Rough figures, taken from calculations and perturbed at random

When Mg on Si's site next to interstitial Na in alpha-quartz SiO2 in P3221 is calculated with approximate HSE06, the binding energy (positive if they attract) (Mg_Si(-2) + Na_i(+1) → Mg_Si–Na_i(-1)) is 2.46 eV. When the complex formed by a substitutional scandium impurity at the hafnium site and interstitial hydrogen in monoclinic HfO$_4$Zr in No. 7 (ordered alloy phase) is calculated with approximate HSE06, the binding energy (positive if they attract) (Sc_Hf(0) + H_i(+1) → Sc_Hf–H_i(+1)) is -0.36 eV. We ran approximate HSE06 on the complex formed by a substitutional nitrogen impurity at the oxygen site and the oxygen vacancy in hexagonal La$_2$O$_3$ in No. 164 (remark: N_O–v_O(+7) has rearranged away from the named sites; N_O–v_O(+7) may not be converged; N_O–v_O(+6) has rearranged away from the named sites; N_O–v_O(+6) may not be converged; a level of N_O–v_O may be missing) and found that its transition level above valence band (+7/+6) is 0.63 eV. When the complex formed by a substitutional germanium impurity and interstitial fluorine in Si is calculated with approximate HSE06, the transition level above valence band (+1/-1) is 0.87 eV. We ran approximate HSE06 on the complex formed by a substitutional scandium impurity at the hafnium site and a substitutional titanium impurity at the hafnium site in monoclinic HfO$_2$ and found that its binding energy (positive if they attract) (Sc_Hf(-1) + Ti_Hf(0) → Sc_Hf–Ti_Hf(-1)) is -0.14 eV. We ran approximate HSE06 on the complex formed by a substitutional strontium impurity at the zirconium site and a substitutional strontium impurity at the zirconium site in monoclinic O$_2$Zr (remark: the host may rearrange around Sr_Zr–Sr_Zr(0); the host may rearrange around Sr_Zr(+2)) and found that its binding energy (positive if they attract) (Fermi level at the host's own trapped hole's level) is 0.55 eV. We ran approximate HSE06 on the complex formed by a substitutional lithium impurity at the gallium site and a substitutional zirconium impurity at the gallium site in beta-Ga$_2$O$_3$ and found that its binding energy (positive if they attract) (between neutral defects) is 3.41 eV. When the complex formed by a substitutional arsenic impurity and interstitial oxygen in Ge is calculated with approximate HSE06, the binding energy (positive if they attract) (Fermi level at mid-gap) is 0.19 eV. We ran approximate HSE06 on the complex formed by a substitutional aluminum impurity at the magnesium site and a substitutional fluorine impurity at the oxygen site in MgO and found that its binding energy (positive if they attract) (between neutral defects) is 0.86 eV. We ran approximate HSE06 on the complex formed by a substitutional chlorine impurity at the selenium site and interstitial hydrogen in SeZn (remark: Cl_Se–H_i(+2) is lower with its parts further apart) and found that its transition level below conduction band (+2/0) is 1.55 eV. We ran approximate HSE06 on the complex formed by a substitutional zirconium impurity at the yttrium site and the yttrium vacancy in cubic O$_3$Y$_2$ in No. 206 (remark: the host may rearrange around Zr_Y–v_Y(+2); the host may rearrange around Zr_Y–v_Y(+1)) and found that its transition level above valence band (+2/+1) is 0.53 eV. When Ca on Ga's site next to Ge on Ga's site in wurtzite GaN in P63mc is calculated with approximate HSE06, the binding energy (positive if they attract) (Fermi level at the valence band's top) is 0.13 eV. When the complex formed by a substitutional calcium impurity at the aluminum site and a substitutional sulfur impurity at the nitrogen site in AlN is calculated with approximate HSE06 (remark: at or just beyond a band edge in HSE06), the transition level above valence band (0/-1) is 5.47 eV. We ran approximate HSE06 on a substitutional fluorine impurity at the tellurium site in CdTe and found that its transition level above valence band (+1/-1) is 0.94 eV. When the complex formed by a substitutional phosphorus impurity at the silicon site and a substitutional antimony impurity at the silicon site in zinc-blende GeSi in No. 216 (ordered alloy phase) is calculated with approximate HSE06 (remark: P_Si(+1) can rearrange into a lower defect), the binding energy (positive if they attract) (P_Si(+1) + Sb_Si(+1) + e⁻ → P_Si–Sb_Si(+1)) is 0.06 eV. When the complex formed by a substitutional boron impurity at the silicon site and interstitial hydrogen in hafnon (HfO$_4$Si) is calculated with approximate HSE06, the transition level below conduction band (+1/0) is 6.59 eV. When the complex formed by a substitutional yttrium impurity at the aluminum site and the oxygen vacancy in alpha-Al$_2$O$_3$ in No. 167 is calculated with approximate HSE06, the transition level above valence band (+1/0) is 4.2 eV. When the complex formed by a substitutional phosphorus impurity at the carbon site and the silicon vacancy in 4H-CSi is calculated with approximate HSE06 (remark: P_C–v_Si(-1) can rearrange into a lower defect; P_C–v_Si can rearrange into a lower defect), the transition level above valence band (-1/-2) is 2.67 eV. We ran approximate r2SCAN on interstitial hydrogen ($\mathrm{H_{i}}$) diffusion in wurtzite BeO in No. 186 (-1 charge state) and found that its migration barrier (within the (0 0 1) plane) is 1.07 eV. When Si on N's site next to Ti on Si's site in beta-Si3N4 in P63/m is calculated with approximate HSE06, the binding energy (positive if they attract) (Si_N(+1) + Ti_Si(0) → Si_N–Ti_Si(+1)) is 0.45 eV. When the complex formed by a substitutional boron impurity at the gallium site and a substitutional zinc impurity at the gallium site in AsGa is calculated with approximate HSE06, the binding energy (positive if they attract) (B_Ga(0) + Zn_Ga(-1) → B_Ga–Zn_Ga(-1)) is -0.17 eV. When vacancy-assisted diffusion of substitutional scandium on calcium sites in fluorite-type CaF$_2$ in No. 225 (-1 charge state) is calculated with approximate r2SCAN, the migration barrier (in all three dimensions) is 2.11 eV. We ran approximate HSE06 on the complex formed by a substitutional fluorine impurity at the oxygen site and a substitutional silicon impurity at the gallium site in monoclinic GaInO$_4$Zn in No. 10 (ordered alloy phase) and found that its binding energy (positive if they attract) (between neutral defects) is -0.36 eV. When the complex formed by the oxygen vacancy and the oxygen vacancy in sinoite (N$_2$OSi$_2$) is calculated with approximate HSE06, the binding energy (positive if they attract) (Fermi level at the conduction band's bottom) is -0.37 eV. We ran approximate HSE06 on the complex formed by a substitutional carbon impurity at the nitrogen site and the nitrogen vacancy in h-BN in No. 194 (remark: C_N–v_N(0) has rearranged away from the named sites) and found that its binding energy (positive if they attract) (between neutral defects) is 2.87 eV. When the complex formed by a substitutional calcium impurity at the lanthanum site and a substitutional magnesium impurity at the aluminum site in rhombohedral AlLaO$_3$ in No. 167 is calculated with approximate HSE06, the binding energy (positive if they attract) (Ca_La(0) + Mg_Al(0) → Ca_La–Mg_Al(0)) is 0.77 eV. We ran approximate r2SCAN on P migration by the interstitial mechanism in Sc2O3 in Ia-3 (bixbyite, charge +5) (remark: r2SCAN's barrier changed by -0.66 eV from the smaller supercell to the larger, so it may not be converged in the cell's size) and found that its migration barrier (in all three dimensions) is 2.17 eV. We ran approximate HSE06 on the oxygen vacancy in OZn and found that its transition level above valence band (+2/0) is 1.75 eV. We ran approximate HSE06 on interstitial tungsten ($\mathrm{W_{i}}$) diffusion in zinc-blende AsB in No. 216 (neutral) (remark: In r2SCAN the search met a form with two or more host atoms on other elements' sites, 2.8 eV under the path's top) and found that its migration barrier (in all three dimensions) is 3.67 eV.